A fitted model's guesses for real and hypothetical materials (not first-principles results):

Q: What does ML-r2SCAN+rVV10 with HSE06 band edges give for a N-for-Te substitution (N_Te) in Ba2OTe [P4/nmm] (growth conditions most conducive to defect formation) (remark: further charges may be stable)?
A: The formation energy ΔE_f with the Fermi level at the center of the bandgap is 2.4 eV.

Task: estimate the ML-r2SCAN+rVV10 with HSE06 band edges result for an O-for-As substitution (O_As) in K3Ag3As2 [R-3m] (growth conditions most conducive to defect formation) (remark: further charges may be stable).
Answer: formation energy ΔE_f with the Fermi level at the center of the bandgap 1.9 eV

Q: What does ML-r2SCAN with HSE06 band edges give for a Zn-for-La substitution (Zn_La) in La3IrO6 [R-3] (growth conditions most conducive to defect formation) (remark: further charges may be stable)?
A: The formation energy ΔE_f with the Fermi level at the center of the bandgap is 0.1 eV.

Task: estimate the ML model of the study of a defect (r2SCAN, against HSE06's band edges) result for a B interstitial (B_i) in PtS [P42/m] (remark: further charges may be stable).
Answer: formation energy of the defect with the Fermi level at mid-gap, under growth conditions that favour it 2.2 eV

Q: What does ML-r2SCAN with HSE06 band edges give for a Nb-for-Ga substitution (Nb_Ga) in GaP [F-43m] (growth conditions most conducive to defect formation) (remark: further charges may be stable)?
A: The formation energy ΔE_f with the Fermi level at the center of the bandgap is 2.8 eV.

Task: estimate the ML-r2SCAN with HSE06 band edges result for a Cs interstitial (Cs_i) in RhP2 [P21/c] (growth conditions most conducive to defect formation) (remark: further charges may be stable).
Answer: formation energy ΔE_f with the Fermi level at the center of the bandgap 6.6 eV

Q: What does ML-r2SCAN with HSE06 band edges give for an Ag interstitial (Ag_i) in Y2Mo3O12 [Pba2] (growth conditions most conducive to defect formation) (remark: further charges may be stable)?
A: The formation energy ΔE_f with the Fermi level at the center of the bandgap is 0.3 eV.

Q: What does ML-r2SCAN+rVV10 with HSE06 band edges give for an O-for-Sb substitution (O_Sb) in Ba2MgBiSb [Cmc21] (growth conditions most conducive to defect formation) (remark: further charges may be stable)?
A: The formation energy ΔE_f with the Fermi level at the center of the bandgap is 2.6 eV.

Q: What does ML-r2SCAN+rVV10 with HSE06 band edges give for a Mg-for-Ga substitution (Mg_Ga) in ScGa3As4 [P-43m] (growth conditions most conducive to defect formation) (remark: further charges may be stable)?
A: The formation energy ΔE_f with the Fermi level at the center of the bandgap is 0.3 eV.

Q: What does an ML model of the study of a defect (r2SCAN, against HSE06's band edges) give for interstitial H in MgF2 [Pnma] (remark: further charges may be stable)?
A: The formation energy of the defect with the Fermi level at mid-gap, under growth conditions that favour it is 1.9 eV.

Q: What does an ML model of the study of a defect (r2SCAN+rVV10, against HSE06's band edges) give for interstitial H in Be4Sb2Te3 [I41/amd] (remark: further charges may be stable)?
A: The formation energy of the defect with the Fermi level at mid-gap, under growth conditions that favour it is 1.6 eV.

Task: estimate the ML-r2SCAN with HSE06 band edges result for a native Cu interstitial (Cu_i) in CaCuAs [P63/mmc] (growth conditions most conducive to defect formation) (remark: further charges may be stable).
Answer: formation energy ΔE_f with the Fermi level at the center of the bandgap 2.4 eV

Q: What does ML-r2SCAN with HSE06 band edges give for a F-for-O substitution (F_O) in P2O5 [C2/m] (growth conditions most conducive to defect formation) (remark: further charges may be stable)?
A: The formation energy ΔE_f with the Fermi level at the center of the bandgap is 0.9 eV.

Q: What does ML-r2SCAN with HSE06 band edges give for Ag on Tl's site in Rb2TlNpO6 [I4/mmm] (in the growth that favours it most) (remark: further charges may be stable)?
A: The formation energy ΔE_f with the Fermi level at the center of the bandgap is 0.5 eV.

Q: What does ML-r2SCAN+rVV10 with HSE06 band edges give for Se vacancy in CuAl2AsSe2 [I-4m2] (in the growth that favours it most) (remark: further charges may be stable)?
A: The formation energy ΔE_f with the Fermi level at the center of the bandgap is 2.6 eV.

Task: estimate the ML model of the study of a defect (r2SCAN, against HSE06's band edges) result for a N interstitial (N_i) in ordered Mg0.5Zn0.5Po [I-42d] (remark: further charges may be stable).
Answer: formation energy of the defect with the Fermi level at mid-gap, under growth conditions that favour it 3.5 eV

Task: estimate the ML-r2SCAN with HSE06 band edges result for a Si-for-vanadium substitution (Si_V) in InVO4-III (growth conditions most conducive to defect formation) (remark: further charges may be stable).
Answer: formation energy ΔE_f with the Fermi level at the center of the bandgap 1.2 eV

Q: What does ML-r2SCAN with HSE06 band edges give for C on Bi's site in Ca3BiN [Pm-3m] (in the growth that favours it most) (remark: further charges may be stable)?
A: The formation energy ΔE_f with the Fermi level at the center of the bandgap is 3.2 eV.

Task: estimate the ML-r2SCAN with HSE06 band edges result for a native Ca interstitial (Ca_i) in CaV2O6 [C2/m] (growth conditions most conducive to defect formation) (remark: further charges may be stable).
Answer: formation energy ΔE_f with the Fermi level at the center of the bandgap 0.7 eV

Task: estimate the ML model of the study of a defect (r2SCAN+rVV10, against HSE06's band edges) result for interstitial H in RbBeAs [C2/m] (remark: further charges may be stable).
Answer: formation energy of the defect with the Fermi level at mid-gap, under growth conditions that favour it 1.0 eV

Q: What does an ML model of the study of a defect (r2SCAN, against HSE06's band edges, with one trapped carrier's self-interaction removed) give for a Te-for-S substitution (Te_S) in BeS [F-43m] (remark: further charges may be stable)?
A: The formation energy of the defect with the Fermi level at mid-gap, under growth conditions that favour it is 1.1 eV.

Task: estimate the ML-r2SCAN with HSE06 band edges result for a S-for-O substitution (S_O) in Ge(SeO3)2 [Pa-3] (growth conditions most conducive to defect formation) (remark: further charges may be stable).
Answer: formation energy ΔE_f with the Fermi level at the center of the bandgap 3.2 eV

Q: What does an ML model of the study of a defect (r2SCAN, against HSE06's band edges) give for a Si interstitial (Si_i) in Zn(N3)2 [C2] (remark: further charges may be stable)?
A: The formation energy of the defect with the Fermi level at mid-gap, under growth conditions that favour it is 5.3 eV.

Q: What does ML-r2SCAN with HSE06 band edges give for a Zr-for-In substitution (Zr_In) in ordered In0.125Ga0.875As [F-43m] (growth conditions most conducive to defect formation) (remark: further charges may be stable)?
A: The formation energy ΔE_f with the Fermi level at the center of the bandgap is 1.8 eV.

Task: estimate the ML-r2SCAN with HSE06 band edges result for a native Sn interstitial (Sn_i) in BaSn(PO4)2 [C2/c] (growth conditions most conducive to defect formation) (remark: further charges may be stable).
Answer: formation energy ΔE_f with the Fermi level at the center of the bandgap 2.1 eV

Task: estimate the ML-r2SCAN+rVV10 with HSE06 band edges result for Mn on Mg's site in Mg5Se2O3 [Pca21] (in the growth that favours it most) (remark: further charges may be stable).
Answer: formation energy ΔE_f with the Fermi level at the center of the bandgap 0.1 eV

Q: What does ML-r2SCAN with HSE06 band edges give for interstitial H in NdCuS2 [P21/c] (in the growth that favours it most) (remark: further charges may be stable)?
A: The formation energy ΔE_f with the Fermi level at the center of the bandgap is 1.7 eV.

Task: estimate the ML-r2SCAN+rVV10 with HSE06 band edges result for a native Ga interstitial (Ga_i) in Ga5Sb4As3 [P3] (growth conditions most conducive to defect formation) (remark: further charges may be stable).
Answer: formation energy ΔE_f with the Fermi level at the center of the bandgap 1.9 eV

Task: estimate the ML-r2SCAN with HSE06 band edges result for a Hf-for-S substitution (Hf_S) in Sr2Zn2O2SeS [P3m1] (growth conditions most conducive to defect formation) (remark: further charges may be stable).
Answer: formation energy ΔE_f with the Fermi level at the center of the bandgap 4.6 eV

Q: What does ML-r2SCAN+rVV10 with HSE06 band edges give for an Al-for-Zn substitution (Al_Zn) in RbCuZnS2 [Cmme] (growth conditions most conducive to defect formation) (remark: further charges may be stable)?
A: The formation energy ΔE_f with the Fermi level at the center of the bandgap is 0.9 eV.

Q: What does an ML model of the study of a defect (r2SCAN, against HSE06's band edges, with one trapped carrier's self-interaction removed) give for an Al interstitial (Al_i) in ordered Hf0.5Ti0.5O2 [P-1] (remark: further charges may be stable)?
A: The formation energy of the defect with the Fermi level at mid-gap, under growth conditions that favour it is -1.2 eV.

Q: What does ML-r2SCAN+rVV10 with HSE06 band edges give for a Zn-for-Al substitution (Zn_Al) in AlGa2As3 [Cc] (growth conditions most conducive to defect formation) (remark: further charges may be stable)?
A: The formation energy ΔE_f with the Fermi level at the center of the bandgap is -0.1 eV.